Surrogate-model predictions

Q: What does ML-predicted HSE06 give for F on O's site next to interstitial Fe in rutile GeO2 in P42/mnm (remark: shallow levels aren't counted)?
A: The transition level above valence band (+2/+1) is 2.84 eV.

Task: estimate the ML-HSE06 result for a complex of a S dopant on an O site and a Hf dopant on an Al site in theta-Al₂O₃ in C2/m.
Answer: binding energy (positive if they attract) (Hf_Al(+1) + S_O(0) → Hf_Al–S_O(+1)) -0.09 eV

Task: estimate the ML-HSE06 result for a complex of a S dopant on an O site and a Li dopant on an In site in InGaZnO₄ in P2/m (ordered alloy structure).
Answer: binding energy (positive if they attract) (Li_In(-2) + S_O(+2) → Li_In–S_O(0)) 2.41 eV

Task: estimate the ML-predicted HSE06 result for a complex of a W dopant on a Hf site and a Nb dopant on a Hf site in monoclinic HfO₂ (remark: shallow levels aren't counted).
Answer: transition level below conduction band (+1/0) 1.94 eV